Estimates, from a fitted model

Columns: ML-estimated longitudinal sound velocity [km/s]; ML-estimated Debye temperature [K]; ML-estimated bulk modulus [GPa]
InGePS | 3.9 245 40
hexagonal RuSrSb (P6<sub>3</sub>/mmc) | 4.1 235 60
Na3Ta2AsO8 | 4.8 382 76
MnSr<sub>3</sub>H<sub>12</sub>S<sub>3</sub>O<sub>19</sub> | 4.7 364 42
K2MnCo2Si2Se8 | 3.2 192 26
CuBSO | 6.2 408 100
Sb<sub>4</sub>Cl<sub>6</sub>O<sub>31</sub> | 3.5 249 19
Ti<sub>2</sub>AlC<sub>0.29</sub>N<sub>0.71</sub> | 9 719 170